{"formula": "AgOs deposited on a-HfO₂", "xc": "ML-r2SCAN", "remark": "a learned potential made the glass", "rigid work of separation [J m-2]": 0.68}
{"formula": "W₂B/InAlAs₂(110)", "xc": "ML-r2SCAN", "interfacial energy [J m-2]": 2.07}
{"formula": "SnS₂ monolayer on a VN(100) electrode", "xc": "ML-r2SCAN+rVV10 with HSE06 band edges", "remark": "this method failed a lab check", "Φ_Bn [eV]": 0.14}
{"formula": "MgO(100) deposited on BeSiN₂(010)", "xc": "ML-r2SCAN+rVV10 with HSE06 band edges", "barrier height for holes going from MgO to BeSiN₂ [eV]": -1.32}
{"formula": "P4/nmm PbClF(001) on P63mc ZnO(10-10)", "xc": "ML-r2SCAN+rVV10 with HSE06 band edges", "barrier height for holes going from PbClF to ZnO [eV]": -0.73}
{"formula": "amorphous Ta58Pd34Mg8 oxide", "xc": "ML-r2SCAN+rVV10", "remark": "a learned potential made the glass", "per-atom formation energy [eV per atom]": -2.51}
{"formula": "Fe₃Si/AlGaN₂(0001)", "xc": "ML-r2SCAN with HSE06 band edges", "remark": "this method failed a lab check", "Φ_Bn [eV]": 1.85}
{"formula": "In₀.₆₂₅Ga₀.₃₇₅As₀.₈₇₅Sb₀.₁₂₅/In₀.₃₇₅Ga₀.₆₂₅As heterostructure (substrate: InP(001))", "xc": "ML-HSE06+SOC", "remark": "this method failed a lab check", "barrier height for electrons going from In₀.₆₂₅Ga₀.₃₇₅As₀.₈₇₅Sb₀.₁₂₅ to In₀.₃₇₅Ga₀.₆₂₅As [eV]": 0.07}